Learned estimates of DFT results for real and hypothetical materials (not simulated directly)

ML-r2SCAN+U run on orthorhombic zinc gallate (ZnGa2O4) (space group Pmc21) (remark: without LO-TO splitting) finished: maximum zone-center phonon frequency (no LO-TO splitting) = 716 cm-1
ML-DFT (r2SCAN) run on tetragonal dimanganese antimonide (Mn2Sb) (space group I-42m) (remark: without LO-TO splitting) finished: maximum zone-center phonon frequency (no LO-TO splitting) = 225 cm-1
ML-DFT (r2SCAN) run on tetragonal MgCaSi2As4 (space group I-4) (remark: without LO-TO splitting) finished: maximum zone-center phonon frequency (no LO-TO splitting) = 401 cm-1
ML-r2SCAN+U run on AgSeO4 (space group Pnma) (remark: without LO-TO splitting) finished: maximum zone-center phonon frequency (no LO-TO splitting) = 894 cm-1
ML-r2SCAN+rVV10 run on orthorhombic Hg5Ag10I5Cl9F6 (space group Cmce) (remark: without LO-TO splitting) finished: maximum zone-center phonon frequency (no LO-TO splitting) = 375 cm-1
ML-r2SCAN+rVV10 run on orthorhombic HgAcCsTe3 (space group Cmcm) (remark: without LO-TO splitting) finished: maximum zone-center phonon frequency (no LO-TO splitting) = 142 cm-1
ML-r2SCAN+rVV10 run on monoclinic AlGa2ScSe6 (space group C2/c) (remark: without LO-TO splitting) finished: maximum zone-center phonon frequency (no LO-TO splitting) = 344 cm-1
ML-DFT (r2SCAN) run on monoclinic MgNaSbS3 (space group C2/c) (remark: without LO-TO splitting) finished: maximum zone-center phonon frequency (no LO-TO splitting) = 358 cm-1